Surrogate-model predictions

[estimated r²SCAN+rVV10] cubic VN (100)/cubic CsAu (100) (remark: this method failed a lab check: work of separation): work of separation = 0.7 J/m²
[estimated r²SCAN+rVV10] hexagonal Hf (10-10)/tetragonal Ta2Ni (211): work of separation = 4.5 J/m²
[estimated r²SCAN+rVV10] orthorhombic AuSn4 (001)/hexagonal NiSb (10-11): work of separation = 1.7 J/m²
[estimated r²SCAN+rVV10] cubic VN (100)/cubic NdTe (100): work of separation = 1.1 J/m²
[estimated r²SCAN+rVV10] cubic Ta3Al2C (100)/cubic Sc3InN (100): work of separation = 3.6 J/m²
[estimated r²SCAN+rVV10] rhombohedral SrCN2 (01-12)/cubic BAs (110): work of separation = 0.4 J/m²
[estimated r²SCAN+rVV10] orthorhombic AlGaN2 (100) [wurtzite (11-20)]/rhombohedral MnTiO3 (01-12): work of separation = 3.2 J/m²
[estimated r²SCAN+rVV10] tetragonal Ti4O5 (101)/cubic Pb (100): work of separation = 1.8 J/m²
[estimated r²SCAN+rVV10] cubic NiAl (110)/tetragonal LuVO4 (110) (remark: this method failed a lab check: work of separation): work of separation = 0.8 J/m²
[estimated r²SCAN+rVV10] orthorhombic CaSc2O4 (001)/rhombohedral NaTlO2 (10-14): work of separation = 0.9 J/m²
[estimated r²SCAN+rVV10] hexagonal NbN (10-10)/tetragonal CaZnF4 (001) (remark: this method failed a lab check: work of separation): work of separation = 0.7 J/m²
[estimated r²SCAN+rVV10] hexagonal LaCu2 (10-11)/hexagonal AlTi4N3 (0001): work of separation = 3.1 J/m²
[estimated r²SCAN+rVV10] cubic ThSe (100)/cubic TmMg (100): work of separation = 1.5 J/m²
[estimated r²SCAN+rVV10] I41/a CaMoO4(001) on R-3m KPrO2(10-14): work of separation = 0.9 J/m²
[estimated r²SCAN+rVV10] Fm-3m ZrN(100) on Ibam V6Si5(010): work of separation = 2.3 J/m²
[estimated r²SCAN+rVV10] Pm-3m ErMg(100) on R-3m Ba3V2O8(01-12) (remark: this method failed a lab check: work of separation): work of separation = 1.3 J/m²
[estimated r²SCAN+rVV10] P63/mmc Hf3Al3C5(0001) on R-3m Sr3V2O8(0001) (remark: this method failed a lab check: work of separation): work of separation = 1.8 J/m²
[estimated r²SCAN+rVV10] Cmcm VB(010) on R3c BiAlO3(11-20) (remark: this method failed a lab check: work of separation): work of separation = 3.5 J/m²
[estimated r²SCAN+rVV10] cubic VH2 (111)/cubic YH2 (111): work of separation = 1.8 J/m²
[estimated r²SCAN+rVV10] I4/mcm Ir3Si(001) on P63/mmc Nb2AlC(0001): work of separation = 6.7 J/m²
[estimated r²SCAN+rVV10] tetragonal TiAl (110)/cubic Fe3Al (100): work of separation = 4.7 J/m²
[estimated r²SCAN+rVV10] orthorhombic Bi2MoO6 (100)/cubic NaCl (100): work of separation = 0.5 J/m²
[estimated r²SCAN+rVV10] hexagonal Ta4AlC3 (0001)/hexagonal Sc2O2S (0001) (remark: this method failed a lab check: work of separation): work of separation = 1.6 J/m²
[estimated r²SCAN+rVV10] I4/mmm WSi2(110) on Pm-3m HoTl(100): work of separation = 3.2 J/m²